Neither calculated nor measured, every value below is a machine-learned model's estimate of what the named method would find. Some random noise has been added.

The ML-estimated DFT (r2SCAN) data give the relaxed adhesion energy (work per area to split the interface, minimized over which surface keeps the impurity) for the Pd(111)/ZrO$_2$(001) (tetragonal zirconia structure) interface after the addition of 5.2 atoms/nm² of O (remark: not checked against measurements) as 0.6 J m⁻².
The separation energy per unit area (after relaxation, impurity kept on the side that minimizes the energy) obtained with ML-estimated DFT (r2SCAN) for the TiAl(101)/Al-terminated V$_2$AlC(0001) (211 MAX type) interface after the addition of Cl at a dose of 1.2e15 cm^-2 (remark: not checked against measurements) is 1.0 J m⁻².
The predicted relaxed work of adhesion for Cd(0001) on Al$_2$O$_3$(100) (β-gallia structure) with O at 1/3 monolayer coverage trapped beneath the film (remark: not checked against measurements), using ML-estimated DFT (r2SCAN), is 0.8 J m⁻².
The value we adopt for the ML-estimated r2SCAN+rVV10 separation energy per unit area (after relaxation, impurity kept on the side that minimizes the energy) of an overlayer of Ni(111) on Pt-terminated PtCoO$_2$(0001) (delafossite type) with 2.1 atoms of S per square nanometre at the buried interface (remark: this method has passed no lab check, and failed one on pairs that react) is 4.06 J m⁻².
In this work, the relaxed film-substrate work of separation for the Mo(110)-on-TiO2-terminated SrTiO$_3$(001) (cubic perovskite type) interface carrying 1/4 ML of H (remark: this method failed a lab check: a work of adhesion's change between two substrates) at the ML-estimated r2SCAN+rVV10 level is about 1.5 J m⁻².
For Ga(010) on NaF(001) (rock salt type) with Ti impurities at 2.9e14 cm⁻² between them (remark: not checked against measurements), ML-estimated DFT (r2SCAN) gives the relaxed work of separation (cost per unit area of detaching the film, with the impurity on the more favourable face) as 0.5 J m⁻².
Note that the ML-estimated r2SCAN+rVV10 interfacial work of separation for the W(110)/HfN(110) (rock salt type) junction incorporating P at 10.4 atoms per nm² (remark: this method has passed no lab check, and failed one on pairs that react) is 3.2 J m⁻².
With exchange and correlation described by ML-estimated r2SCAN+rVV10, the relaxed adhesion energy (work per area to split the interface, minimized over which surface keeps the impurity) for an overlayer of Al(111) on HfC(110) (rock salt type) with S at a coverage of 0.39 ML at the buried interface (remark: this method has passed no lab check, and failed one on pairs that react) is 2.1 J m⁻².
Applied to the TiN(001)/B-terminated MgB$_2$(0001) (aluminium diboride type) boundary decorated with P at an areal density of 2.0 nm^-2 (remark: not checked against measurements), ML-estimated DFT (r2SCAN) gives the impurity-modified work of separation as about 1.08 J m⁻².
Going by ML-estimated DFT (r2SCAN), the separation energy per unit area (after relaxation, impurity kept on the side that minimizes the energy) for an interface holding C impurities at 8.6e14 cm⁻² between Ru(0001) and TaN(11$\bar{2}$0) (ε-TaN structure) (remark: not checked against measurements) should be about 2.1 J m⁻².
Q: What is the ML-estimated r2SCAN+rVV10 relaxed work of separation (impurity left on the energetically preferred surface) for a film of Y(0001) on HfC(001) (rock salt type) with Si at 2/3 monolayer coverage at the interface (remark: this method has passed no lab check, and failed one on pairs that react)? A: 2.09 J m⁻².
